# Approximate values from a learned model

Compound & Space group & System & Theory & Remark & Result \\
\hline
Mg₃Al₃SiBIr & P6̄2m & - & ML-r2SCAN & - & ε″ (interband, 2 eV) 24.6 \\
Sc₄N₂Se₃ & C2/m & - & ML-r2SCAN & - & maximum polar LO phonon wavenumber 778 cm⁻¹ \\
BiRuSe & P2₁/c & substitutional La impurity at the Se site (La_Se), growth conditions giving the lowest defect formation energy & ML-r2SCAN with HSE06 band edges & further charges may be stable & formation energy E_f of the defect with charge +1 for a Fermi level at the top of the valence band 2.90 eV \\
Au₂TeO & Cm & - & ML-r2SCAN+rVV10 & - & v_t 1.108 km/s \\